# Surrogate-model predictions (not first-principles results)

| crystal | space group | case | theory | remark | result |
|---|---|---|---|---|---|
| non-crystalline Al–Zr–Hf–O (26.8 at.% Al, 7.6 at.% Zr, 3.4 at.% Hf and 62.2 at.% O) | - | - | ML-r²SCAN with HSE06's shift | a learned potential made the glass; this method failed a lab check | predicted Tauc gap 5.58 eV |
| FePdBe2 | P4/mmm | (001) surface | ML-RPBE | - | adsorption energy of CO by RPBE -1.23 eV |
| LiPSeS2 | C2/m, #12 | (1 1 -2) surface | ML-r²SCAN+rVV10 | - | surface energy 0.23 J/m2 |
| non-crystalline Al–Si–Y–B–O–N (21.6 at.% Al, 10 at.% Si, 6.6 at.% Y, 3.3 at.% B, 40.9 at.% O and 17.5 at.% N) | - | - | ML-r²SCAN+rVV10 | a learned potential made the glass | Young's modulus 140 GPa |